# Machine-learning estimates for known or invented materials (not calculations)

Calculations on a (20-1)-oriented surface of monoclinic Ni$_5$Co$_4$Ge in C2/m with ML-DFT-r2SCAN yield a DFT-r2SCAN adsorption energy of atomic sulfur of -2.1 eV.
With ML-RPBE, we obtain for the (001) surface of Y3Zr6Ga2CoSn2 in Pmma a ΔE_CH$_3$* (RPBE) of 0.4 eV.
Calculations on a (10-1)-oriented surface of monoclinic Al$_9$SiSnGe$_2$BiAs$_9$ in Cm with ML-RPBE yield a RPBE-calculated oxygen adsorption energy ΔE_O* of -0.8 eV.
Calculations on a (21-30)-oriented surface of trigonal Nd$_2$Zr$_3$N$_3$ in P3m1 with an ML model of the study of adsorption in HSE06+D4 (starting from r²SCAN's structures) yield a hydrogen adsorption energy E$_{ads}$ at the HSE06-D4 level of -1.5 eV.
With ML-RPBE, we obtain for the (102) surface of SmRh2Zn9 in I41/amd a ΔE_CO* (RPBE) of -1.4 eV.
With ML-DFT-r2SCAN, we obtain for the (100) surface of LiNi2O4 in Fd-3m a DFT-r2SCAN adsorption energy of atomic fluorine of 0.6 eV.
Calculations on a (100)-oriented surface of cubic Hg$_2$Ir$_2$O$_7$ in Pm-3m with ML-RPBE yield a RPBE-calculated hydrogen adsorption energy ΔE_H* of -1.5 eV.
With an ML model of the study of adsorption in HSE06+D4 (starting from r²SCAN+rVV10's structures), we obtain for a (102)-oriented surface of tetragonal MgGa$_2$SiN$_4$ in I-42m a hydrogen adsorption energy E$_{ads}$ at the HSE06-D4 level of -0.9 eV.
Calculations on a (111)-oriented surface of monoclinic Ti$_4$TeAs$_7$ in C2/m with ML-DFT-r2SCAN yield a DFT-r2SCAN adsorption energy of atomic hydrogen of -0.1 eV.
Calculations on the (110) surface of Hf2TeO6 in I4/mmm with ML-BEEF-vdW, on RPBE's structures yield a ΔE$_{ads}$ of H* (DFT, BEEF-vdW) of 0.2 eV.
Calculations on a (110)-oriented surface of tetragonal silver aluminum selenide in I-42d with ML-DFT-r2SCAN yield a DFT-r2SCAN adsorption energy of atomic oxygen of 0.8 eV.
Calculations on a (211)-oriented surface of cubic Pd$_2$BaGa in Fm-3m with ML-RPBE yield a RPBE-calculated nitrogen adsorption energy ΔE_N* of 0.5 eV.